Machine-learning estimates, not calculations

Within ML-r2SCAN+rVV10, P6/mmm TaB2(0001) on Fm-3m KF(100) (remark: this method failed a lab check: work of separation) is found to have an ideal work of separation of 0.38 J/m2.

Within ML-r2SCAN+rVV10, a tetragonal YB4(001)/cubic CdO(100) junction (remark: this method failed a lab check: work of separation) is found to have an ideal work of separation of 2.4 J/m2.

a hexagonal Nb4AlC3(0001)/hexagonal Co(0001) junction was studied in ML-r2SCAN+rVV10, where its ideal work of separation equals 4.65 J/m2.

a cubic Ni(111)/cubic CoGa(110) junction was studied in ML-r2SCAN+rVV10, where its ideal work of separation equals 3.93 J/m2.

Within ML-r2SCAN+rVV10, Cmcm TiSi2(021) on Pnma Ir2Si(010) is found to have an ideal work of separation of 3.92 J/m2.

Within ML-r2SCAN+rVV10, R-3m MoB2(10-11) on Cmcm NiB(010) is found to have an ideal work of separation of 4.01 J/m2.

Within ML-r2SCAN+rVV10, P6/mmm VB2(10-11) on P63/mmc ScTe(10-11) is found to have an ideal work of separation of 2.48 J/m2.

Fm-3m Au(100) on Pnma Pt3Ge2(100) was studied in ML-r2SCAN+rVV10, where its ideal work of separation equals 2.64 J/m2.

a tetragonal Ni3P(110)/cubic LaMg(100) junction was studied in ML-r2SCAN+rVV10, where its ideal work of separation equals 2.85 J/m2.

Within ML-r2SCAN+rVV10, a cubic LaPt2(111)/cubic ZnSe(110) junction (remark: this method failed a lab check: work of separation) is found to have an ideal work of separation of 1.5 J/m2.

a W(110) (Pm-3n)/cubic LaPd3(111) junction was studied in ML-r2SCAN+rVV10, where its ideal work of separation equals 3.54 J/m2.

Within ML-r2SCAN+rVV10, a hexagonal WC(10-10)/cubic Na(100) junction is found to have an ideal work of separation of 1.48 J/m2.

Au(001) on MoN(10−11) (δ-MoN structure) was studied in ML-r2SCAN+rVV10 (remark: this method has passed no lab check, and failed one on pairs that react), where its ideal work of separation equals 2.55 J/m2.

Within ML-r2SCAN+rVV10, a tetragonal Na2HgO2(001)/hexagonal CdBr2(0001) junction is found to have an ideal work of separation of 0.22 J/m2.

Within ML-r2SCAN+rVV10, P213 PtAl(110) on Fm-3m Au(100) is found to have an ideal work of separation of 2.73 J/m2.

Within ML-r2SCAN+rVV10, Fm-3m LaSb(100) on Cmcm BaPd(010) is found to have an ideal work of separation of 0.86 J/m2.

Within ML-r2SCAN+rVV10, a rhombohedral NaYS2(0001)/rhombohedral MgAl2Se4(0001) junction is found to have an ideal work of separation of 0.26 J/m2.

Within ML-r2SCAN+rVV10, an orthorhombic InS(100)/tetragonal TmOI(001) junction is found to have an ideal work of separation of 0.2 J/m2.

Within ML-r2SCAN+rVV10, a cubic ScAl3(110)/rhombohedral Sb2Te3(0001) junction (remark: this method failed a lab check: work of separation) is found to have an ideal work of separation of 1.09 J/m2.

Within ML-r2SCAN+rVV10, an orthorhombic CoB(001)/tetragonal CuInSe2(103) junction (remark: this method failed a lab check: work of separation) is found to have an ideal work of separation of 2.08 J/m2.

Within ML-r2SCAN+rVV10, I4/mcm CoSn2(110) on P2/c ScTaO4(010) (remark: this method failed a lab check: work of separation) is found to have an ideal work of separation of 0.54 J/m2.

Within ML-r2SCAN+rVV10, a hexagonal Ni3N(10-11)/tetragonal FePt(101) junction is found to have an ideal work of separation of 3.57 J/m2.

Within ML-r2SCAN+rVV10, an orthorhombic InS(100)/cubic SrTiO3(100) junction is found to have an ideal work of separation of 0.45 J/m2.

Within ML-r2SCAN+rVV10, a cubic NaCl(100)/tetragonal AlInAs2(001) [zincblende (100)] junction is found to have an ideal work of separation of 0.26 J/m2.

Within ML-r2SCAN+rVV10, a hexagonal MoP(10-11)/hexagonal MnSb(10-10) junction is found to have an ideal work of separation of 2.26 J/m2.

Within ML-r2SCAN+rVV10, P6422 TaSi2(0001) on P3121 GeO2(10-11) (remark: this method failed a lab check: work of separation) is found to have an ideal work of separation of 2.37 J/m2.

a cubic TiPtGe(110)/cubic GeTe(110) junction was studied in ML-r2SCAN+rVV10, where its ideal work of separation equals 1.94 J/m2.

Fm-3m NaCl(110) on Pnma SrHfO3(010) was studied in ML-r2SCAN+rVV10, where its ideal work of separation equals 1 J/m2.

Within ML-r2SCAN+rVV10, an orthorhombic Ru2Si(010)/tetragonal CuGaS2(110) junction (remark: this method failed a lab check: work of separation) is found to have an ideal work of separation of 1.89 J/m2.

a rhombohedral Sr2NBr(0001)/monoclinic Ag2SiS3(10-1) junction was studied in ML-r2SCAN+rVV10, where its ideal work of separation equals 0.42 J/m2.

Within ML-r2SCAN+rVV10, a tetragonal Ta2Se(001)/hexagonal PbI2(0001) [4H polytype] junction (remark: this method failed a lab check: work of separation) is found to have an ideal work of separation of 0.26 J/m2.

an orthorhombic CrB(021)/trigonal HfS2(0001) junction was studied in ML-r2SCAN+rVV10 (remark: this method failed a lab check: work of separation), where its ideal work of separation equals 1.98 J/m2.